Estimates, from a fitted model

# ML-estimated static dielectric constant; ML-estimated band gap [electron-volts]; ML-estimated melting temperature [K]; ML-estimated shear modulus μ [GPa]
Dy1 O3 Tb1: 19.4 5.18 2489 74
Sr1.94Pb0.06NbInB0.036O6.05: 29.3 3.52 2190 69
Cu4 O17 Sr1 V4 Zr1: 13.7 1.87 1465 40
Y2SiPtO6: 13.4 2.87 1959 74
Ga1 Li3 O3: 8.2 5.79 1487 55
Cr1 O6 Pt1 Sr2: 17.3 1.10 1927 57
Ca2 Cd1 O7 Si2: 10.6 5.62 1689 41
Cd1 O3 Tb1 [Pnma]: 21.2 3.46 1768 52
Ga4 In1 Li1 O8: 10.3 4.26 1837 58
H1 O4 Re1: 5.4 4.04 507 11
Cr2 Lu1 O12 V3: 9.9 2.29 1754 51
Tl0.01Li3.11PO4: 6.1 7.69 1370 42
Cs4MgN2: 13.1 1.00 707 6.6
Ca0.1Sr1.9ZnGe2O7: 9.1 5.00 1710 37
Ba0.82Sr0.18HfO3: 36.7 5.45 2814 100